Machine-learning estimates, not calculations

WC-type MoP(10-10)/hexagonal Nb2AlC(0001) stack / ML-estimated r²SCAN+rVV10 / work of separation per unit area: 4.71 J/m²
rock-salt HoS(100)/defect chalcopyrite ZnAl2Te4(100) stack / ML-estimated r²SCAN+rVV10 (remark: this method failed a lab check: work of separation) / work of separation per unit area: 0.46 J/m²
tetragonal Ni3P(110)/rhombohedral CuGaO2(01-12) stack / ML-estimated r²SCAN+rVV10 (remark: this method failed a lab check: work of separation) / work of separation per unit area: 1.21 J/m²
cubic YSe(100)/rock-salt TbTe(100) stack / ML-estimated r²SCAN+rVV10 / work of separation per unit area: 0.59 J/m²